ScGa6 [P4/nbm], (201) surface; ML-r²SCAN; adsorption energy of C by r2SCAN: 3.0 eV
a-Te₀.₅₅Mg₀.₄₁Si₀.₀₄Ox; ML-r2SCAN with HSE06's shift (remark: a learned potential made the glass; this method failed a lab check); estimated Tauc gap: 3.9 eV
RuRb₂BrCl₅ [I4mm]; ML-r2SCAN+rVV10; mean electron effective mass: 10 m_e
CaGeAs₂(211) surface [I4̄2d], from the bulk band edges; ML-HSE; ionization energy: 4.2 eV
GaAs₀.₀₆₂₅Sb₀.₉₃₇₅/In₀.₁₈₇₅Al₀.₈₁₂₅As₀.₁₂₅P₀.₈₇₅ heterojunction (substrate: In₀.₃₇₅Ga₀.₆₂₅P(001)); ML-HSE06 with spin–orbit coupling (remark: this method failed a lab check); hole barrier from the first layer into the second: 2.0 eV
GdLiKF₅ [P2₁/c]; ML-r²SCAN; hole mass: 20 m_e
TaO₂ (110) [P4₂/mnm]/AgGaSe₂ (101) [I4̄2d] contact; ML-r2SCAN+rVV10 with HSE06 band edges (remark: this method failed a lab check); electron barrier: 0.2 eV
Sn3Pt on amorphous ZrO2 with 4.5 O/nm² between them; ML-r²SCAN (remark: a learned potential made the glass); unrelaxed work of separation: 2.5 J/m²
amorphous Ti45As35Al20 oxide; ML-HSE (remark: a learned potential made the glass); estimated gap with tail states: 4.2 eV
Hg dissolved in Mo at 600 K; ML-r²SCAN; free energy of segregation to grain boundaries: -1.3 eV
ZnSe (110) [F4̄3m]/HfSe₂ (0001) [P3̄m1] heterostructure; ML-r2SCAN+rVV10 with HSE06 band edges; valence offset (film less substrate): -0.3 eV
Ge₂Pd(031) surface [Immm]; ML-r²SCAN; surface energy: 0.7 J/m2